Learned estimates of DFT results for materials that may not exist (not simulated directly)

When monoclinic CuAlSiTe₄ (101) (P2, No. 3) (from the bulk band edges) is calculated with ML-hybrid DFT (HSE06), the IP is 5.6 eV. When monoclinic FeAs₃O₉ (010) (Cc, No. 9) (from the bulk band edges) is calculated with ML-hybrid DFT (HSE06), the IP is 10.5 eV. When tetragonal Ba₃NiSN₂ (110) (P4/mmm, No. 123) (from the bulk band edges) is calculated with ML-hybrid DFT (HSE06), the IP is 3.6 eV. When the (001) surface of orthorhombic niobyl phosphate (NbO(PO₄)) (Pnma, No. 62) (from the bulk band edges) is calculated with ML-r2SCAN+U, the IP is 8.6 eV. We ran ML-DFT (r2SCAN) on monoclinic Na₄SeO₅ (111) (P2/m, No. 10) (from the bulk band edges) and found that its IP is 4.7 eV. We ran ML-r2SCAN+U on the (20-1) surface of Ca2NiTeO6 (C2/m) (from the bulk band edges) and found that its IP is 5.3 eV. We ran ML-hybrid DFT (HSE06) on the (001) surface of RbPBrF3 (P-1) (from the bulk band edges) and found that its IP is 6.9 eV. When the (001) surface of tetragonal zinc germanate (Zn₂GeO₄) (I4̄2d, No. 122) (from the bulk band edges) is calculated with ML-hybrid DFT (HSE06), the IP is 8.5 eV. When rhombohedral ZnAlON (112̄0) (R3m, No. 160) (from the bulk band edges) is calculated with ML-hybrid DFT (HSE06), the IP is 6.5 eV. We ran ML-DFT (r2SCAN) on hexagonal BaSiTeO₆ (0001) (P6̄c2, No. 188) (from the bulk band edges) and found that its IP is 4.0 eV. When tetragonal Y₃Ta₂N₅Se₂ (103) (I4/mmm, No. 139) (from the bulk band edges) is calculated with ML-hybrid DFT (HSE06), the IP is 5.0 eV. When triclinic ZnGd₂O₄ (110) (P1̄, No. 2) (from the bulk band edges) is calculated with ML-hybrid DFT (HSE06), the IP is 6.2 eV. We ran ML-DFT (r2SCAN) on rhombohedral Cs₂NiPu₃O₁₂ (112̄3) (R3̄m, No. 166) (from the bulk band edges) and found that its IP is 5.7 eV. When triclinic In₂B₄O₉ (010) (P1̄, No. 2) (from the bulk band edges) is calculated with ML-DFT (r2SCAN), the IP is 7.5 eV. When the (100) surface of tetragonal cadmium silicon phosphide (CdSiP₂) (P4̄m2, No. 115) (from the bulk band edges) is calculated with ML-hybrid DFT (HSE06), the IP is 5.4 eV. When monoclinic CsWVO₆ (021) (P2₁/c, No. 14) (from the bulk band edges) is calculated with ML-DFT (r2SCAN), the IP is 7.4 eV. We ran ML-DFT (r2SCAN) on the (100) surface of Y7TmIn8N16 (P4/mmm) (from the bulk band edges) (remark: 4f levels left out) and found that its IP is 3.9 eV. We ran ML-hybrid DFT (HSE06) on tetragonal MgIn₂SiN₄ (101) (I4̄, No. 82) (from the bulk band edges) and found that its IP is 5.6 eV. When the (010) surface of monoclinic Li₂NbO₂(PO₄) (C2/c, No. 15) (from the bulk band edges) is calculated with ML-hybrid DFT (HSE06), the IP is 8.3 eV. We ran ML-DFT (r2SCAN) on the (111̄) surface of monoclinic indium vanadate (InVO₄) (P2/c, No. 13) (from the bulk band edges) and found that its IP is 7.5 eV. When the (110) surface of Sr3Sc2O5Cl2 (I4/mmm) (from the bulk band edges) is calculated with ML-DFT (r2SCAN), the IP is 5.8 eV. We ran ML-hybrid DFT (HSE06) on the (111) surface of Sc2Ge2O7 (C2/m) (from the bulk band edges) and found that its IP is 8.2 eV. We ran ML-r2SCAN+rVV10 on monoclinic RbSn(N₂O₄)F (100) (P2₁/c, No. 14) (from the bulk band edges) and found that its IP is 5.8 eV. We ran ML-DFT (r2SCAN) on tetragonal CdSi₃As₄ (101) (I4̄2d, No. 122) (from the bulk band edges) and found that its IP is 4.7 eV.